Surrogate-model predictions

P-3m1 CaMg2N2(10-11) on Fm-3m HoN(100); ML-r2SCAN+rVV10; work of separation 1.52 J/m²
LaRh(111) (Cmcm)/Mg(0001) (P6_3/mmc) stack; ML-r2SCAN+rVV10; work of separation 1.62 J/m²
Si3Ge(110) (P-4m2) [diamond structure (100)]/SrMoO4(001) (I4_1/a) stack; ML-r2SCAN+rVV10; work of separation 1.38 J/m²
Rh2P(100) (Fm-3m)/TaSi2(10-10) (P6_422) stack; ML-r2SCAN+rVV10; work of separation 5.15 J/m²
CuZn(110)/Mo-terminated SrMoO3(001) interface; ML-r2SCAN+rVV10 (remark: this method has passed no lab check, and failed one on pairs that react); work of separation 1.58 J/m²
NbSi2(10-11) (P6_222)/Fe(110) (Im-3m) stack; ML-r2SCAN+rVV10; work of separation 4.21 J/m²
AlAs(110) (F-43m)/Cu3NbSe4(110) (P-43m) stack; ML-r2SCAN+rVV10; work of separation 0.84 J/m²
Pm-3m RbCaF3(100) on Fm-3m K2SnCl6(100); ML-r2SCAN+rVV10; work of separation 0.28 J/m²
Cmcm TaB(111) on P42/ncm AuBr(001); ML-r2SCAN+rVV10 (remark: this method failed a lab check: work of separation); work of separation 0.84 J/m²
HfTe5(010) (Cmcm)/NbAu2(10-10) (P6/mmm) stack; ML-r2SCAN+rVV10; work of separation 1.93 J/m²
Fe(110) on TiSi-ended Ti5Si3(10−11) (Mn5Si3 structure); ML-r2SCAN+rVV10 (remark: this method has passed no lab check, and failed one on pairs that react); work of separation 3.69 J/m²
Ti6O(10-10) (P-31c)/Co2B(101) (I4/mcm) stack; ML-r2SCAN+rVV10; work of separation 4.89 J/m²
P63/mcm Y5Si3(0001) on Fm-3m Mg2Sn(111); ML-r2SCAN+rVV10 (remark: this method failed a lab check: work of separation); work of separation 2.14 J/m²
Fm-3m NbN(100) on I4/mcm CoSn2(101); ML-r2SCAN+rVV10; work of separation 1.42 J/m²
I4/mmm Sr2TiO4(001) on Cmce Ba2PdF6(100); ML-r2SCAN+rVV10; work of separation 0.84 J/m²
P-3m1 Ta2C(0001) on Fm-3m K2Pt(111); ML-r2SCAN+rVV10 (remark: this method failed a lab check: work of separation); work of separation 2.08 J/m²